| Crystal | Space group | Method | Result |
|---|---|---|---|
| Au7Pd5 | Imm2, no. 44 | ML-DFT (PBEsol) | shear modulus G 43.2 GPa |
| As(01-12) contact to ML SnSe2 | - | ML-r2SCAN+rVV10 | unrelaxed W_sep 0.35 J/m2 |